Approximate values from a learned model (not calculations)

Calculations on CdAg₂GeTe₄(101) surface (space group I-42m) (from the bulk band edges) with ML-r²SCAN yield an ionization energy of 5.15 eV.
With ML-r²SCAN, we obtain for the (100) surface of Ho2SiSe3S (space group Fm-3m) (from the bulk band edges) (remark: 4f levels left out) an ionization energy of 4.70 eV.
With ML-HSE, we obtain for CdZnMg₄O₆(113) surface (space group Amm2) (from the bulk band edges) an ionization energy of 5.58 eV.
With ML-r²SCAN, we obtain for the (110) surface of ScGaHfO5 (space group I4/mmm) (from the bulk band edges) an ionization energy of 6.97 eV.
Calculations on the (112) surface of YVO4 (space group I41/a) (from the bulk band edges) with ML-r²SCAN yield an ionization energy of 7.61 eV.
Calculations on NbBaCl₇(010) surface (space group P2₁/m) (from the bulk band edges) with ML-HSE yield an ionization energy of 8.29 eV.
With ML-r²SCAN, we obtain for barium yttrium niobate(20-1) surface (space group C2/m) (from the bulk band edges) an ionization energy of 4.21 eV.
Calculations on NpRh₂Na₂S₆(010) surface (space group C2/m) (from the bulk band edges) with ML-HSE yield an ionization energy of 5.80 eV.
With ML-r²SCAN, we obtain for the (001) surface of Na3ScF6 (space group P21/c) (from the bulk band edges) an ionization energy of 8.13 eV.
Calculations on Y₃La₅O₁₂(011) surface (space group I2₁2₁2₁) (from the bulk band edges) with ML-HSE yield an ionization energy of 5.20 eV.
Calculations on GaHg₂AgS₄(102) surface (space group I-42m) (from the bulk band edges) with ML-r²SCAN yield an ionization energy of 5.97 eV.
Calculations on MgBaSbF(001) surface (space group P4/nmm) (from the bulk band edges) with ML-HSE yield an ionization energy of 3.19 eV.
Calculations on the (001) surface of BaCuFeO3 (space group P4/nmm) (from the bulk band edges) with ML-HSE yield an ionization energy of 2.89 eV.
With ML-HSE, we obtain for FeMg₃O₄(011) surface (space group P-1) (from the bulk band edges) an ionization energy of 4.12 eV.
Calculations on the (010) surface of K7SrGd7Se16 (space group Pmc21) (from the bulk band edges) with ML-HSE yield an ionization energy of 3.53 eV.
With ML-r²SCAN+rVV10, we obtain for the (011) surface of KCuS4 (space group P212121) (from the bulk band edges) an ionization energy of 4.42 eV.